a-As0.52Te0.27Se0.21 | ML-r2SCAN+D3 (remark: a learned potential made the glass) | ΔE_f 0.08 eV atom⁻¹
Ba2CaCu2Si2 in Immm | ML-r2SCAN+rVV10 | bulk elastic modulus 37.9 GPa
P-3m1 PtSe2(0001) on P2/c ScNbO4(010) | ML-r2SCAN+rVV10 with HSE06 band edges (remark: this method failed a lab check) | n-SBH 2.18 eV
cadmium metatantalate in C2/c | ML-DFT-r2SCAN | CBM effective mass 1.89 m_0
Lu4SbO4(AsO4)3 in P-4m2, neutral O vacancy, O-rich | ML-DFT-r2SCAN | defect formation enthalpy ΔH_f 2.11 eV
Zn5Ga10Te12S8 in I-42m | ML-G0W0 with spin-orbit coupling | predicted band gap 1.96 eV
YPt3/CdS(000-1) contact | ML-DFT-r2SCAN | interface energy per unit area 0.07 J/m2
Ca3Pt on an a-HfSiO4 substrate, interfacial oxygen 2 nm⁻² | ML-DFT-r2SCAN (remark: a learned potential made the glass; this method failed a lab check) | effective work function 3.74 eV
ScIn3O3 in P1, (1-10) surface | ML-DFT-r2SCAN | surface energy σ 0.44 J/m2
Ba2CuSbO6 in I4/mmm | ML-DFT-r2SCAN | shear modulus 65 GPa
CdGa4P4S in R3m, sodium substitutional on cadmium, in the growth that favours it most | ML-r2SCAN with HSE06 band edges (remark: further charges may be stable) | formation energy (E_F = E_g/2) 0.52 eV
Sr2WPuO6 in P21/c | ML-DFT-r2SCAN | CBM effective mass 2.9 m_0